Surrogate-model predictions

Within ML-estimated r2SCAN, Mn(i) [+2] in Al2O3 (R-3c) (corundum) is found to have a long-range migration barrier of 3.21 eV.
A complex of Pd substituting for Si and Pd on the Si sublattice at nearest-neighbour separation in silicon was studied in estimated HSE06, where its binding energy (positive if they attract) (Fermi level at the conduction band's bottom) equals 1.04 eV.
B on Hf's site next to interstitial Co in polar orthorhombic HfO2 was studied in estimated HSE06, where its complex binding energy with E_F at mid-gap equals 1.7 eV.
Within ML-estimated HSE06, the Li_Ga substitutional defect and substitutional Y on the Ga site on neighbouring sites in crystalline InGaZnO4, with Ga and Zn ordered in rows is found to have a charge-neutral pair binding energy of 0.46 eV.
Ta on Ga's site next to Zn on Ga's site in monoclinic Ga2O3 was studied in ML-predicted HSE06, where its binding energy (attraction positive) for Ta_Ga(+2) + Zn_Ga(0) → Ta_Ga–Zn_Ga(+2) equals 0.33 eV.
The nearest-neighbour pair of a single H interstitial and Ge occupying one Si site in 4H-SiC was studied in ML-predicted HSE06 (remark: shallow levels aren't counted), where its transition level above valence band (+1/-1) equals 1.85 eV.
Within surrogate HSE06, Sr on Mo's site next to Ti on Mo's site in bulk 2H-MoS2 (remark: shallow levels aren't counted) is found to have a (-1/-2) level measured from the valence band maximum of 0.78 eV.
Substitutional N on the O site immediately neighbouring the Zn-on-Hf substitution in zircon-type HfSiO4 was studied in estimated HSE06, where its fixed-charge binding energy (q = -3) equals -0.85 eV.
Within estimated HSE06, the Ba_Zr-N_O pair in monoclinic ZrO2 is found to have a binding energy of the pair in charge state +5 of 1.69 eV.
Within surrogate HSE06, Mg on La's site next to a vacancy of O in hexagonal La2O3 is found to have a binding energy of the neutral pair of 3.73 eV.
Te migration by the vacancy mechanism in SiO2 (P3221) (α-quartz, on O's site, paired with a vacancy of O, charge 0) was studied in ML-estimated HSE06, where its migration energy equals 5.07 eV.
Within ML-predicted r2SCAN, Pt migration by the interstitial mechanism in GaSb (F-43m) (zinc-blende, charge 0) is found to have a diffusion barrier of 0.51 eV.
Within surrogate HSE06, a Mo_Cd substitution beside gallium in place of one tellurium atom in zinc-blende CdTe (remark: shallow levels aren't counted) is found to have a transition level above valence band (+1/0) of 0.32 eV.
Within estimated HSE06, the La_B-Mg_B pair in BN (F-43m) is found to have a complex binding energy with E_F at mid-gap of 0.12 eV.
Within surrogate HSE06, substitutional Ge on the Hf site next to the Ge-on-Hf substitution in Hf0.5Zr0.5O2 in hafnia's polar orthorhombic form, with Hf and Zr in alternate (001) planes is found to have a complex binding energy, Ge_Hf(0) + Ge_Hf(+1) → Ge_Hf–Ge_Hf(+1) of 0.48 eV.
The Ba-on-Al substitution adjacent to an extra Cu atom between lattice sites in zinc-blende AlAs was studied in ML-predicted HSE06, where its binding energy (positive if they attract) (Ba_Al(0) + Cu_i(+1) → Ba_Al–Cu_i(+1)) equals 0.43 eV.
Within estimated r2SCAN, Co_i(+2) in Cu2O (Pn-3m) (cuprite) is found to have a migration enthalpy of 0.58 eV.
A Cl_O substitution next to Y substituting for Sc in cubic Sc2O3 (Ia-3) was studied in surrogate HSE06, where its binding energy (positive if they attract) (Cl_O(+3) + Y_Sc(0) → Cl_O–Y_Sc(+3)) equals 0.18 eV.
Within ML-estimated HSE06, strontium replacing a tungsten atom next to the tungsten vacancy in 2H-WSe2 (P63/mmc) (remark: shallow levels aren't counted) is found to have a thermodynamic -1/-2 level above the valence band of 0.96 eV.
As in place of one Ge atom next to Pt at a Ge site in germanium was studied in surrogate HSE06 (remark: shallow levels aren't counted), where its (0/-1) level measured from the valence band maximum equals 0.46 eV.
Zn on In's site next to interstitial O in cubic InP (F-43m) was studied in surrogate HSE06, where its neutral binding energy equals 0.12 eV.
A missing gallium atom beside lithium on the gallium site in alpha-GaN was studied in ML-estimated HSE06 (remark: shallow levels aren't counted), where its thermodynamic charge transition level (-1/-2) from the valence band equals 1.89 eV.
The 1NN complex of substitutional Se on the O site with Zn at a site normally held by Sn in rutile SnO2 was studied in ML-predicted HSE06, where its binding energy (positive if they attract) (Se_O(0) + Zn_Sn(0) → Se_O–Zn_Sn(0)) equals 2.7 eV.
Within ML-HSE06, a nearest-neighbor pair of substitutional In on the Ga sublattice and Be replacing a Ga atom in zinc-blende GaP is found to have a fixed-charge binding energy for Be_Ga(-1) + In_Ga(0) → Be_Ga–In_Ga(-1) of 0.05 eV.
Na migration by the interstitial mechanism in LiTaO3 (R3c) (rhombohedral, charge +1) was studied in ML-estimated r2SCAN, where its hopping barrier for long-range diffusion equals 1.59 eV.
The first-neighbour pair formed by the Be-on-Mg substitution and the Se_O substitutional defect in periclase (MgO) was studied in estimated HSE06, where its complex binding energy, Be_Mg(0) + Se_O(+1) → Be_Mg–Se_O(+1) equals 1.29 eV.
Interstitial zirconium diffusion in Si3N4 (P63/m) (β-phase, charge 0) was studied in surrogate r2SCAN, where its migration enthalpy equals 0.44 eV.
Vacancy-mediated Si diffusion in ZnSe (F-43m) (zinc-blende, on Se's site, paired with a vacancy of Se, charge -2) was studied in ML-predicted r2SCAN, where its migration barrier equals 2.43 eV.
Substitutional Si on the As site and F substituting for As on neighbouring sites in ZB GaAs was studied in estimated HSE06, where its fixed-charge binding energy (q = -1) equals 0.24 eV.
Within ML-predicted r2SCAN, substitutional Ta on the Pt sublattice diffusing with a Pt vacancy in Pt (fcc) is found to have a migration enthalpy of 1.49 eV.